These calculated values have been blurred a little, so none is exact.

For the Ca_Ga-Ca_Ga complex in wurtzite gallium mononitride (P63mc) (remark: the host may rearrange around Ca_Ga–Ca_Ga(+1)), the metastable transition level above valence band (+1/0) at the approximate HSE level of theory is 0.78 eV.
Our approximate HSE estimate of the metastable transition level above valence band (+5/+4) for the S_O-Ti_Ga complex in beta-gallium sesquioxide (C2/m) (remark: S_O–Ti_Ga(+5) may not be converged) is about 1.23 eV.
The approximate r²SCAN prediction for the metastable transition level above valence band (0/-1) of the S_O-Sr_Hf complex in m-hafnium(IV) oxide is 1.49 eV.
For the Si_Al-V_O complex in theta-aluminum(III) oxide (remark: Si_Al–v_O(+3) has rearranged away from the named sites), the approximate HSE metastable transition level above valence band (+3/+2) is about 3.43 eV.
Modelling Mg on Hf's site next to Si on Hf's site in HfZrO4 (Pc, an ordered alloy) (remark: some electrons of Mg_Hf–Si_Hf(-4) may be the host's own; Mg_Hf–Si_Hf(-4) may not be converged) with approximate r²SCAN, one finds that the metastable transition level above valence band (-3/-4) is about 4.7 eV.
Estimated metastable transition level above valence band (-2/-3) for the Na_Sr-V_Sr complex in antiferrodistortive strontium titanium trioxide (remark: sensitive to the host's soft mode; the perfect host can distort, which the reference lacks) (approximate HSE): 0.31 eV.
The approximate HSE prediction for the metastable transition level above valence band (-3/-4) of the C_O-Ge_Zr complex in monoclinic zirconium(IV) oxide (P21/c) (remark: some electrons of C_O–Ge_Zr(-4) may be the host's own) is about 4.56 eV.
